Properties predicted by machine learning

Crystal & Space group & Theory & Daylight transmission at 10 nm thickness [%] \\
\hline
La6Ga2OTi & P-6 & ML-r2SCAN+rVV10 & 23 \\
TiTl3Pd14Au4 & P-62m & ML-r2SCAN & 21 \\
ZnGa4Sn & P6/mmm & ML-r2SCAN & 10 \\
Hf4Ti3NiS12 & C2/m & ML-r2SCAN & 56 \\